Machine-learning estimates, not calculations

formula, functional, remark, work of separation W_sep [J m-2]
Pm-3m Ti3AlN(110) covered by Pm-3m Ba3SnO(100), ML-predicted r2SCAN+rVV10, -, 2.05
P6_3mc ZnO(11-20) covered by Pm-3m ScAl3(110), ML-predicted r2SCAN+rVV10, this method failed a lab check: work of separation, 2.12